# A fitted model's guesses for known or invented materials

ML-r2SCAN+rVV10 gives R-3m RbNdSe2(10-14) on C2/c NdNbO4(010) (remark: this method failed a lab check) a separation work of 0.66 J/m².

ML-r2SCAN+rVV10 predicts that a film of tetragonal Y2BiO2(101) on cubic FeSi(110), coincidence cell 2 (remark: this method failed a lab check) has a separation work of 1.59 J/m².

ML-r2SCAN+rVV10 predicts that P4/nmm CaHI(001) on 4H SiC(10-10) (remark: this method failed a lab check) has a separation work of 0.30 J/m².

ML-r2SCAN+rVV10 predicts that a film of trigonal CaO2H2(0001) on orthorhombic AlGaN2(100) [wurtzite (11-20)] (remark: this method failed a lab check) has a separation work of 1.18 J/m².

ML-r2SCAN+rVV10 gives a film of rhombohedral Ba3W2O9(11-20) on cubic NaCl(100) (remark: this method failed a lab check) a separation work of 0.41 J/m².

ML-r2SCAN+rVV10 gives a film of trigonal Pr2O2Se(0001) on antifluorite K2S(111) (remark: this method failed a lab check) a separation work of 0.30 J/m².

ML-r2SCAN+rVV10 gives a film of tetragonal CuAlS2(110) on rhombohedral BiFeO3(11-20) (remark: this method failed a lab check) a separation work of 1.68 J/m².

ML-r2SCAN+rVV10 gives a film of orthorhombic LiC(011) on cubic BaSnO3(100), coincidence cell 2 (remark: this method failed a lab check) a separation work of 1.48 J/m².

ML-r2SCAN+rVV10 gives a film of cubic InAs(110) on α-GaGeTe(0001) (remark: this method failed a lab check) a separation work of 0.23 J/m².

ML-r2SCAN+rVV10 predicts that a film of trigonal Nd2O2S(01-11) on zircon-type HfSiO4(101) (remark: this method failed a lab check) has a separation work of 1.40 J/m².

ML-r2SCAN+rVV10 predicts that Fd-3m Ge(110) on P63/mmc MoSe2(0001), fit 2 (remark: this method failed a lab check) has a separation work of 0.31 J/m².

ML-r2SCAN+rVV10 gives a film of monoclinic Pd5B2(11-1) on orthorhombic Si2N2O(110) (remark: this method failed a lab check) a separation work of 2.03 J/m².

ML-r2SCAN+rVV10 gives a film of monoclinic Sr2B2O5(001) on cubic TaN(100), coincidence cell 2 (remark: this method failed a lab check) a separation work of 1.16 J/m².

ML-r2SCAN+rVV10 predicts that a film of cubic MgPd(100) on monoclinic ScAl3N4(010) [wurtzite (11-20)] (remark: this method failed a lab check) has a separation work of 1.78 J/m².

ML-r2SCAN+rVV10 predicts that a film of cubic Li2S(110) on tetragonal Ba3TiS5(001) (remark: this method failed a lab check) has a separation work of 0.68 J/m².

ML-r2SCAN+rVV10 predicts that P42/nmc ZrO2(001) on P63mc MgTe(10-10) (remark: this method failed a lab check) has a separation work of 0.73 J/m².